Surrogate-model predictions for real and hypothetical materials

| Formula | Method | Remark | Result |
|---|---|---|---|
| orthorhombic FeSe₂(101)/monoclinic As₂Te₃(001) stack | ML-r2SCAN+rVV10 with HSE06 band edges | - | valence-band offset (FeSe₂ minus As₂Te₃) -0.3 eV |
| sulvanite-type Cu₃VSe₄(110)/orthorhombic RuAs₂(010) stack | ML-r2SCAN+rVV10 with HSE06 band edges | - | valence-band offset (Cu₃VSe₄ minus RuAs₂) 0.2 eV |
| orthorhombic RuSb₂(010)/hexagonal CdS(101̄0) stack | ML-r2SCAN+rVV10 with HSE06 band edges | - | valence-band offset (RuSb₂ minus CdS) 1.2 eV |
| Fd-3m Bi2Sn2O7(110) on P-3m1 La2O2Se(01-11) | ML-r2SCAN+rVV10 with HSE06 band edges | - | valence-band offset (Bi₂Sn₂O₇ minus La₂O₂Se) -1.6 eV |
| β-PbF₂(111)/PuBr3-type DyCl₃(001) stack | ML-r2SCAN+rVV10 with HSE06 band edges | 4f levels left out | valence-band offset (PbF₂ minus DyCl₃) 0.1 eV |
| rhombohedral RbErS₂(0001)/paraelectric BaAl₂O₄(0001) stack | ML-r2SCAN+rVV10 with HSE06 band edges | 4f levels left out | valence-band offset (RbErS₂ minus BaAl₂O₄) 2.8 eV |
| SiO₂(001) (I4̄2d)/hexagonal MoTe₂(0001) stack | ML-r2SCAN+rVV10 with HSE06 band edges | - | valence-band offset (SiO₂ minus MoTe₂) -4.2 eV |
| P41212 SiO2(100) on P21/c NdSe2(100) | ML-r2SCAN+rVV10 with HSE06 band edges | 4f levels left out | valence-band offset (SiO₂ minus NdSe₂) -3.8 eV |
| tetragonal ZnGeP₂(110)/1:2 ordered perovskite Ba₃MgNb₂O₉(112̄0) stack | ML-r2SCAN+rVV10 with HSE06 band edges | - | valence-band offset (ZnGeP₂ minus Ba₃MgNb₂O₉) 3.3 eV |
| tetragonal SmSF(001)/rhombohedral Ga₂O₃(011̄2) stack | ML-r2SCAN+rVV10 with HSE06 band edges | 4f levels left out | valence-band offset (SmSF minus Ga₂O₃) 1.8 eV |
| Fm-3m NaBr(100) on F-43m SiC(110), fit 2 | ML-r2SCAN+rVV10 with HSE06 band edges | - | valence-band offset (NaBr minus SiC) -1.8 eV |
| orthorhombic Ag₂BaSnSe₄(001)/tetragonal CuGaTe₂(110) stack | ML-r2SCAN+rVV10 with HSE06 band edges | - | valence-band offset (Ag₂BaSnSe₄ minus CuGaTe₂) 0.1 eV |
| P-1 Te3SeO8(001) on Pa-3 ZnSe2(100) | ML-r2SCAN+rVV10 with HSE06 band edges | - | valence-band offset (Te₃SeO₈ minus ZnSe₂) -1.9 eV |
| cubic Xe(110)/rhombohedral RbLuO₂(101̄4) stack | ML-r2SCAN+rVV10 with HSE06 band edges | - | valence-band offset (Xe minus RbLuO₂) -3.5 eV |
| cubic CdS(110)/cubic RbF(100) stack | ML-r2SCAN+rVV10 with HSE06 band edges | - | valence-band offset (CdS minus RbF) 3.0 eV |
| Fd-3m CoCr2O4(100) on P42/nmc HfO2(001) | ML-r2SCAN+rVV10 with HSE06 band edges | - | valence-band offset (CoCr₂O₄ minus HfO₂) 1.8 eV |
| rhombohedral Al₂O₃(0001)/cubic SrTiO₃(110) stack | ML-r2SCAN+rVV10 with HSE06 band edges | - | valence-band offset (Al₂O₃ minus SrTiO₃) -0.4 eV |
| fluorite ThO₂(110)/tetragonal PbClF(001) stack | ML-r2SCAN+rVV10 with HSE06 band edges | - | valence-band offset (ThO₂ minus PbClF) 1.9 eV |
| monoclinic Cu₂SiSe₃(010)/rhombohedral KLuS₂(101̄4) stack | ML-r2SCAN+rVV10 with HSE06 band edges | - | valence-band offset (Cu₂SiSe₃ minus KLuS₂) 1.2 eV |
| cubic NaCl(100)/tetragonal LaCuOS(001) stack | ML-r2SCAN+rVV10 with HSE06 band edges | - | valence-band offset (NaCl minus LaCuOS) -3.6 eV |
| cubic ZnSe(110)/monoclinic TaON(100) stack | ML-r2SCAN+rVV10 with HSE06 band edges | - | valence-band offset (ZnSe minus TaON) 1.7 eV |
| monoclinic Sr₂B₂O₅(001)/monoclinic AlGa₃N₄(010) [wurtzite (11-20)] stack | ML-r2SCAN+rVV10 with HSE06 band edges | - | valence-band offset (Sr₂B₂O₅ minus AlGa₃N₄) -1.6 eV |
| cubic MgAl₂O₄(110)/tetragonal CuInS₂(101) stack | ML-r2SCAN+rVV10 with HSE06 band edges | - | valence-band offset (MgAl₂O₄ minus CuInS₂) -3.0 eV |
| orthorhombic Ca₂Si(001)/orthorhombic antiperovskite Ba₃GeO(010) stack | ML-r2SCAN+rVV10 with HSE06 band edges | - | valence-band offset (Ca₂Si minus Ba₃GeO) 0.1 eV |